Machine-learning estimates, not calculations

According to ML-HSE06 hybrid DFT, a complex of a Ge dopant on an Al site and Li in an interstitial position in w-aluminum nitride has a binding energy (positive if they attract) (Ge_Al(-1) + Li_i(-1) → Ge_Al–Li_i(-2)) of 1.22 eV. According to ML-HSE06 hybrid DFT, a complex of a Na dopant on a B site and a Sn dopant on a B site in cubic boron nitride has a binding energy (positive if they attract) (Na_B(-1) + Sn_B(+1) → Na_B–Sn_B(0)) of 1.34 eV.